Rb2HPO3 [Pnma], native P interstitial, defect formation energy minimized over growth conditions by ML-r2SCAN+rVV10 with HSE06 band edges (remark: further charges may be stable) => formation energy with the Fermi level at midgap 4.50 eV
BaPd2S4 [P21/m], Mg interstitial, defect formation energy minimized over growth conditions by ML-r2SCAN with HSE06 band edges (remark: further charges may be stable) => formation energy with the Fermi level at midgap 1.70 eV
La2UN4 [Pbam], antisite La on the U sublattice, defect formation energy minimized over growth conditions by ML-r2SCAN with HSE06 band edges (remark: further charges may be stable) => formation energy with the Fermi level at midgap 2.75 eV
pyrope garnet Mg3Al2Si3O12, Rh-for-Si substitution, defect formation energy minimized over growth conditions by ML-r2SCAN with HSE06 band edges (remark: further charges may be stable) => formation energy with the Fermi level at midgap 2.15 eV
Na2Cu4S3 [C2/m], interstitial S, in the growth that favours it most by ML-r2SCAN with HSE06 band edges (remark: further charges may be stable) => formation energy with the Fermi level at midgap 1.71 eV
KSbS2 [P1], H interstitial by an ML model of the study of a defect (r2SCAN+rVV10, against HSE06's band edges) (remark: further charges may be stable) => mid-gap defect formation energy in the most favourable chemical-potential limit 1.15 eV
Ag2Zn2O5 [P2/c], interstitial O, in the growth that favours it most by ML-r2SCAN+rVV10 with HSE06 band edges (remark: further charges may be stable) => formation energy with the Fermi level at midgap 1.77 eV
CuInSe2 [I-42d], In on Cu's site, in the growth that favours it most by ML-r2SCAN with HSE06 band edges (remark: further charges may be stable) => formation energy with the Fermi level at midgap 0.32 eV
AgZn3InS5 [P1], Gd-for-Zn substitution, defect formation energy minimized over growth conditions by ML-r2SCAN with HSE06 band edges (remark: further charges may be stable) => formation energy with the Fermi level at midgap 1.04 eV
Cu4TiTe4 [I-42m], H interstitial by an ML model of the study of a defect (r2SCAN, against HSE06's band edges) (remark: further charges may be stable) => mid-gap defect formation energy in the most favourable chemical-potential limit 1.69 eV
BaNb8O14 [Pbam], interstitial H, in the growth that favours it most by ML-r2SCAN+rVV10 with HSE06 band edges (remark: further charges may be stable) => formation energy with the Fermi level at midgap 0.01 eV
ScZnPO [R-3m], interstitial Si by an ML model of the study of a defect (r2SCAN, against HSE06's band edges) (remark: further charges may be stable) => mid-gap defect formation energy in the most favourable chemical-potential limit 4.35 eV
Ag2CdSiS4 [Pmn21], Pd on Ag's site by an ML model of the study of a defect (r2SCAN, against HSE06's band edges) (remark: further charges may be stable) => mid-gap defect formation energy in the most favourable chemical-potential limit 1.05 eV
MgTiO3 [P4mm], Nb-for-Ti substitution by an ML model of the study of a defect (r2SCAN, against HSE06's band edges, with one trapped carrier's self-interaction removed) (remark: further charges may be stable) => mid-gap defect formation energy in the most favourable chemical-potential limit -0.49 eV
PbAmF7 [P21], interstitial Am, in the growth that favours it most by ML-r2SCAN with HSE06 band edges (remark: further charges may be stable) => formation energy with the Fermi level at midgap 2.16 eV
NaCuZnTe2 [P3m1], H interstitial by an ML model of the study of a defect (r2SCAN, against HSE06's band edges) (remark: further charges may be stable) => mid-gap defect formation energy in the most favourable chemical-potential limit 1.34 eV
Ga8SbAs7 [F-43m], Mg on Ga's site, in the growth that favours it most by ML-r2SCAN with HSE06 band edges (remark: further charges may be stable) => formation energy with the Fermi level at midgap 0.48 eV
Ba5Mn6Al4As3P7 [P21/c], antisite Mn on the Ba sublattice by an ML model of the study of a defect (r2SCAN, against HSE06's band edges) (remark: further charges may be stable) => mid-gap defect formation energy in the most favourable chemical-potential limit 1.59 eV
BaGe4O9 [P321], Rh-for-Ge substitution, defect formation energy minimized over growth conditions by ML-r2SCAN with HSE06 band edges (remark: further charges may be stable) => formation energy with the Fermi level at midgap 0.99 eV
Ge2TeS6 [P21/c], Al on Ge's site, in the growth that favours it most by ML-r2SCAN with HSE06 band edges (remark: further charges may be stable) => formation energy with the Fermi level at midgap 0.24 eV
YCuTeS [P21/c], Fe on Cu's site, in the growth that favours it most by ML-r2SCAN with HSE06 band edges (remark: further charges may be stable) => formation energy with the Fermi level at midgap 0.74 eV
Al2Se3 [C2/m], antisite Se on the Al sublattice, defect formation energy minimized over growth conditions by ML-r2SCAN with HSE06 band edges (remark: further charges may be stable) => formation energy with the Fermi level at midgap 0.94 eV
Li8PbO6 [R-3], Cr-for-Li substitution, defect formation energy minimized over growth conditions by ML-r2SCAN with HSE06 band edges (remark: further charges may be stable) => formation energy with the Fermi level at midgap 3.22 eV
Mg3Al2O6 [I4/mmm], antisite Al on the Mg sublattice, defect formation energy minimized over growth conditions by ML-r2SCAN with HSE06 band edges (remark: further charges may be stable) => formation energy with the Fermi level at midgap -0.54 eV